Rough figures, taken from calculations and perturbed at random

Formula & System & Method & Remark & (2+/0) charge transition level below the CBM [eV] \\
\hline
m-HfO2 & W(Hf)–Sr(Hf) center & approximate HSE06 hybrid DFT & the host may rearrange around Sr_Hf–W_Hf(+2) & 4 \\